Estimates for ideal, clean interfaces

formula	method	remark	ideal work of separation [J m-2]
I41md NbAs(001) on C2/m Sr2Ru3O10(10-1)	estimated r2SCAN+rVV10	-	4.6
Fm-3m HfC(100) on I4/m Nb5Se4(100)	estimated r2SCAN+rVV10	-	0.6
F-43m GaAs(111)A on F-43m AlAs(111)B	estimated r2SCAN+rVV10	-	2.6
Pnnm CrB4(100) on P3121 GeO2(10-10)	estimated r2SCAN+rVV10	this method failed a lab check: work of separation	3.3
Ni3Si(110) on KHoS2(10-14)	estimated r2SCAN+rVV10	this method failed a lab check: work of separation	1.7
Fm-3m CoSi2(111) on R-3m CuInO2(01-12)	estimated r2SCAN+rVV10	this method failed a lab check: work of separation	1.6
I4/mmm Pr2O2Te(103) on P21/m ZrS3(001)	estimated r2SCAN+rVV10	-	0.5
Fd-3m MgRh2O4(110) on R3m CsGeI3(11-20)	estimated r2SCAN+rVV10	-	2
Cr(110) on Ta2Si(112) (CuAl2 structure)	estimated r2SCAN+rVV10	this method has passed no lab check, and failed one on pairs that react	4.1
TiAl(001) on TiSi2(001) (Cmcm)	estimated r2SCAN+rVV10	-	4.5
CrB(010) on rock-salt NbN(100)	estimated r2SCAN+rVV10	-	3.4
Fm-3m NbC(100) on P63/mmc Hf2S(10-10)	estimated r2SCAN+rVV10	-	2.1
VH2(110) on Hf5Te4(100)	estimated r2SCAN+rVV10	-	1
TiC(100) on MoB2(10-14)	estimated r2SCAN+rVV10	-	3
interface between Na(110) and Ti-terminated 211 MAX-type Ti2SnC(0001)	estimated r2SCAN+rVV10	this method has passed no lab check, and failed one on pairs that react	1.3
HfB2(0001) on Pd7Se4(110)	estimated r2SCAN+rVV10	-	4.5